Approximate values: calculated results with some random noise added.

The conduction-band offset (GaSe minus Bi2Te3) obtained with approximate r2SCAN+rVV10 with HSE06 band edges for GaSe on Bi2Te3 is 1.9 eV.
The predicted conduction-band offset (Bi12SiO20 minus BaTe2) for I23 Bi12SiO20(110) on I4/mcm BaTe2(112), using approximate r2SCAN+rVV10 with HSE06 band edges, is -0.22 eV.
In approximate r2SCAN, the interfacial interstitial energy relative to the main interface site associated with F as an interstitial at the interface of In0.25Ga0.75N on GaN(0001) (2.85×10¹⁴ per cm²) is -0.02 eV.
With the approximate HSE06 functional, the E_bind (neutral defects, positive if bound) for the Ga_Zn-V_O associate in InGaZnO4 (P2/m, long-range-ordered alloy) works out to -0.1 eV.
In approximate r2SCAN, the upper bound for the barrier height of long-range 3-D migration associated with Sn migration by the interstitial mechanism in Al2O3 (C2/m, θ-phase, charge +4) (remark: r2SCAN's barrier changed by +0.51 eV from the smaller supercell to the larger, so it may not be converged in the cell's size; In r2SCAN a form with the displaced host atom further from the guest, or the host further rearranged, lies up to 0.4 eV below the lowest compact form; The r2SCAN search in 100 sites also met a path whose top is at only about 1.6 eV) is about 2.3 eV.
In the case of single-layer α-In2Se3 (octahedral In down) supported on Bi(0001), the unrelaxed work of separation W_sep from approximate r2SCAN+rVV10 is 0.72 J m-2.
With the approximate r2SCAN (VASP, relaxed) functional, the segregation energy relative to the bulk for substitutional As on Si site 3 of plane 2, with 4 Si nearest neighbors, in sample 4 of an amorphous Ni0.50Si0.50 contact to Si works out to -1.0 eV.
Q: What is the approximate r2SCAN+rVV10 with HSE06 band edges valence-band offset (MoO3 minus MoS2) for the MoS2/MoO3 vdW heterojunction (remark: unreliable, as it has next to no gap; this method failed a lab check: barrier for holes)? A: -2.4 eV.
Based on approximate HSE06 + spin-orbit coupling, the conduction-band offset (Hg0.0625Zn0.9375S0.3125Se0.6875 minus ZnSe) for ZnSe/Hg0.0625Zn0.9375S0.3125Se0.6875, (110) orientation, at the in-plane lattice constant of ZnSe is estimated at about -0.1 eV.
The approximate r2SCAN value of the upper limit on E_mig for (0 0 1) in-plane diffusion for interstitial Hf (Hf_i) diffusion in ordered crystalline InGaZnO4 (P2/m, q=+4) (remark: In r2SCAN a form with the displaced host atom further from the guest, or the host further rearranged, lies up to 0.9 eV below the lowest compact form) is about 2.0 eV.
With exchange and correlation described by approximate r2SCAN, the E(d = 3.62 Å) − E(nearest pair) for q = +1 (lowest found) for C on Si's site next to F on O's site in α-quartz SiO2 (P3221) is 1.95 eV.
Based on approximate HSE06 + spin-orbit coupling, the valence-band offset (In0.8125Ga0.1875As0.6875Sb0.3125 minus GaAs0.1875Sb0.8125) for In0.8125Ga0.1875As0.6875Sb0.3125/GaAs0.1875Sb0.8125 on GaSb(001) is estimated at -0.46 eV.
The approximate HSE06 result for the valence-band offset (Ge minus Si) of the Ge/Si(001) interface is about 0.9 eV.
Approximate HSE06 puts the E_bind (neutral defects, positive if bound) for the Ga_Al-V_N associate in w-AlN at about 0.54 eV.
The E(0/-) - E_VBM obtained with approximate HSE06 for the Al_Hf-Sn_Hf associate in monoclinic HfO2 is 1.0 eV.
Approximate r2SCAN | the As_N-Fe_Ga associate in hexagonal GaN | E_bind (As_N^{0} + Fe_Ga^{0} → (As_N–Fe_Ga)^{0}, positive if bound) | about 0.1 eV
